Throughout this document, values are a machine-learned model's estimates of what the named functional would produce, not calculations or measurements. Some random noise has been added.

For a system consisting of an extra F atom between lattice sites immediately neighbouring interstitial Au in rutile GeO2, the ML-estimated HSE06 binding energy (cost of moving the two defects far apart, all species neutral) is 2.6 eV.
With the ML-estimated HSE06 functional, the binding energy (energy released when two neutral defects form a neutral pair) for the B-on-Ti substitution and Si on the O sublattice in adjacent positions in the TiO2 (P42/mnm) lattice works out to 2.3 eV.
Entry for zircon, ZrSiO4 containing Sr substituting for Zr and S on the O sublattice as nearest neighbours (remark: all defects neutral): ML-estimated HSE06 binding energy = 1.03 eV.
With ML-estimated HSE06, the pairwise binding energy for a single vanadium interstitial adjacent to the Bi-on-Zn substitution in wurtzite ZnO (remark: all defects neutral) is 0.7 eV.
